| formula | space group | system | theory | result |
|---|---|---|---|---|
| SrBaSi | #187 | (0001) face | ML-RPBE | adsorption energy of H by RPBE -0.3 eV |
| MnZnGe | #139 | (3 0 1) face | an ML model of the study of adsorption in HSE06+D4 (starting from r2SCAN's structures) | adsorption energy of H by HSE06+D4 -0.2 eV |